Note: every value here is a machine-learned estimate of the named method's result; none was calculated or measured. Some random noise has been added.

With exchange and correlation described by ML-HSE06 hybrid DFT, the binding energy of the complex (positive means attraction) for neutral pair from neutral constituents for the complex formed by the carbon interstitial and the zirconium interstitial in ferroelectric orthorhombic hafnium oxide is 3.49 eV.
The ML-r2SCAN meta-GGA number for the interface segregation energy (referenced to the dopant inside the semiconductor, negative if the best interface site attracts it) of an interstitial vanadium atom at an interface site in the Nb₃Rh (relaxed from COD 1538197)/silicon(110) stack (remark: an idealized interface) is -2.2 eV.
For a system consisting of the complex formed by the Na interstitial and the Cl interstitial in zincblende InP, the ML-HSE06 hybrid DFT association energy for neutral pair from neutral constituents (positive if bound) is 0.77 eV.
Result for the W(Sc)-Cu(i) complex in C-type O3Sc2, ML-HSE06 hybrid DFT level, E_b for neutral defects (positive if bound): 1.1 eV.
Modelling a substitutional tin atom placed at the ZrPt₃-on-silicon(111) interface (remark: an idealized interface) with ML-r2SCAN meta-GGA, one finds that the best-site segregation energy is about -0.4 eV.
The predicted relaxed separation work (lower of the values for leaving the impurity on the film or on the substrate) for silver(001) on niobium disilicide (112̄1) (C40 structure) with nitrogen at a coverage of 1 ML between them (remark: not checked against measurements), using ML-r2SCAN meta-GGA, is 0.9 J m-2.
What does ML-r2SCAN meta-GGA give for the bulk-to-interface transfer energy (dopant energy at the best interface site minus that in the semiconductor) of Yb₃Si₅ (AlB2 type with ordered vacancies) on SiGe(001) with an extra aluminum atom between lattice sites at the interface (remark: an idealized interface)? -2.74 eV.
We consider the iridium(111)/ruthenium dioxide (101) (rutile structure) junction incorporating 3/4 ML of boron (remark: this method has passed no lab check, and failed one on pairs that react), for which the ML-r2SCAN+rVV10 relaxed work of separation (impurity left on the energetically preferred surface) is about 4.06 J m-2.
Density functional theory with ML-HSE06 hybrid DFT puts the pairing energy (positive means attraction) for neutral defects for interstitial oxygen paired with substitutional copper on the magnesium site in B1 magnesia at 0.57 eV.
Note that the ML-r2SCAN+rVV10 work of separation after relaxation for a film of AgMg(110) on Mg-terminated magnesium diboride (0001) (aluminium diboride structure) with 5.6 silicon atoms per square nanometre at the interface (remark: this method has passed no lab check, and failed one on pairs that react) is 1.89 J m-2.
Applied to a vacancy with one S and one Bi on neighbouring lattice sites in Ge (remark: all defects neutral), ML-HSE06 hybrid DFT gives the cumulative binding energy as about 4.2 eV.
The value we adopt for the ML-HSE06 hybrid DFT binding energy of the complex (positive means attraction) for neutral pair from neutral constituents of a Fe_{Si}-Auᵢ pair in zinc-blende Si₀.₅Ge₀.₅ (compositionally ordered alloy) is 1.99 eV.
Modelling interstitial gold at the boundary between germanium(001) and a film of a-PrYO₃ (remark: an idealized interface; a learned potential made the glass) with ML-r2SCAN meta-GGA, one finds that the interface segregation energy (referenced to the dopant inside the semiconductor, negative if the best interface site attracts it) is -1.93 eV.
For the hafnium interstitial at the interface of silicon(001) with an overlayer of TiAl₂ (relaxed from COD 1528043) (remark: an idealized interface), the best-site segregation energy at the ML-r2SCAN meta-GGA level of theory is about -2.2 eV.
The ML-r2SCAN meta-GGA value of the interfacial work of separation for indium(101) on hafnium nitride (001) (rock salt structure) with 0.58 ML of chlorine trapped beneath the film (remark: not checked against measurements) is 0.1 J m-2.
We consider the complex formed by an interstitial Cl atom and an interstitial Fe atom in 2H-tungsten diselenide, for which the ML-HSE06 hybrid DFT binding energy of the complex (neutral pair from neutral constituents, positive means attraction) is about 1.37 eV.
Estimated relaxed film-substrate work of separation for calcium fluoride (111) (fluorite structure) coated with titanium aluminide (101), with 11.8 atoms/nm² of manganese at the boundary (remark: this method failed a lab check: a work of adhesion's change between two substrates) (ML-r2SCAN+rVV10): 0.7 J m-2.
For a complex of a platinum substitutional on copper and a missing oxygen atom in cuprite Cu2O, ML-HSE06 hybrid DFT gives the binding energy of the complex (neutral defects, isolated defects minus complex) as 1.7 eV.
